Output of a DFT surrogate

* Pt5Ga3/AlP (001) Schottky contact: ML-DFT-r2SCAN interface energy 0.35 J/m²
* RhSn2/GaN (10-10) Schottky contact: ML-DFT-r2SCAN interface energy 1.63 J/m²
* Ta2Co/Ga2AsP (110) Schottky contact: ML-DFT-r2SCAN interface energy 0.80 J/m²
* TaN on AlAs(110): ML-DFT-r2SCAN interface energy -0.48 J/m²